{"formula": "monolayer PbI2 on Fe(110)", "xc": "ML-r2SCAN+rVV10", "W_ad (unrelaxed) [J/m^2]": 1.3}
{"formula": "PdTe2–1L-MoS2 interface", "xc": "ML-r2SCAN+rVV10", "W_ad (unrelaxed) [J/m^2]": 0.3}
{"formula": "monolayer ZrNCl on Nb2CS2", "xc": "ML-r2SCAN+rVV10", "W_ad (unrelaxed) [J/m^2]": 0.3}
{"formula": "monolayer SnO on Os(0001)", "xc": "ML-r2SCAN+rVV10", "W_ad (unrelaxed) [J/m^2]": 2.0}
{"formula": "Ru(10-11)–1L-h-BN interface", "xc": "ML-r2SCAN+rVV10", "W_ad (unrelaxed) [J/m^2]": 0.7}
{"formula": "Y(0001)–1L-PdSe2 interface", "xc": "ML-r2SCAN+rVV10", "W_ad (unrelaxed) [J/m^2]": 5.5}
{"formula": "monolayer WSe2 on HfTe2", "xc": "ML-r2SCAN+rVV10", "W_ad (unrelaxed) [J/m^2]": 0.3}
{"formula": "monolayer h-BN on TiN(110)", "xc": "ML-r2SCAN+rVV10", "W_ad (unrelaxed) [J/m^2]": 0.7}
{"formula": "Td-WTe2–1L-GeS interface", "xc": "ML-r2SCAN+rVV10", "W_ad (unrelaxed) [J/m^2]": 0.3}
{"formula": "Hf(0001)–1L-phosphorene interface", "xc": "ML-r2SCAN+rVV10", "W_ad (unrelaxed) [J/m^2]": 5.0}
{"formula": "Bi(0001)–1L-SnS2 interface", "xc": "ML-r2SCAN+rVV10", "W_ad (unrelaxed) [J/m^2]": 0.3}
{"formula": "Fe(110)–1L-α-In2Se3 (tetrahedral In down) interface", "xc": "ML-r2SCAN+rVV10", "W_ad (unrelaxed) [J/m^2]": 3.8}
{"formula": "TaS2–1L-GeS interface", "xc": "ML-r2SCAN+rVV10", "W_ad (unrelaxed) [J/m^2]": 0.4}
{"formula": "monolayer MoTe2 on Tl(0001)", "xc": "ML-r2SCAN+rVV10", "W_ad (unrelaxed) [J/m^2]": 0.5}
{"formula": "MoSi2(110)–1L-MoSSe (Se side down) interface", "xc": "ML-r2SCAN+rVV10", "W_ad (unrelaxed) [J/m^2]": 0.8}
{"formula": "Cd(10-10)–1L-MoSi2N4 interface", "xc": "ML-r2SCAN+rVV10", "W_ad (unrelaxed) [J/m^2]": 0.3}